Estimates, from a fitted model

Table. ML-estimated band gap [electron-volts].
GdO8TbV2 (I41/amd, tetragonal) 3.57
CsAsS2 2.63
SrNb2P2O11 3.46
BiLaOSTe (P4/nmm, tetragonal) 0.39
Cu2IN 1.77
CaO4Y2 5.65
BiErS9W2 1.40
EuSb4Y2Zn2 0.23
Cd0.85Sc0.15Te 1.55
La4MnSb2Se10 1.07
K6MgSe4 2.64
Cs2TlBi0.44Sb0.56Br6 2.02
Cu2Zn0.6Cd0.4SnS4 1.41
In0.92Lu0.08KO2 (Pmn21, orthorhombic) 3.74
Br2Te3 1.26
Ge3O11Pd2SnTl2 2.16
In0.62Ga0.38As 0.66
Cs0.6Li0.4Ru4O8 0.20
Ba0.8NaSr0.2GaS3 3.56
Be0.8Zn0.2O (P63mc, hexagonal) 7.70
La3O5Rb (P21/c, monoclinic) 4.99
Cu0.5Al1.5Se1.9 2.25
Rb2AgBi0.5Sb0.5Br6 (Fm-3m, cubic) 2.08
Li0.03K0.97ReO4 4.38
MgAg2GeSe4 1.85
Na2In2GeO0.05S5.95 3.16
BaBrO2Sb 3.49
Mg4O3S 5.96
TlGe2Se4 1.61
Sb2OSe4 1.42
Br4Cd3CoTe2 2.32
Lu3Ni2S11Y3 1.22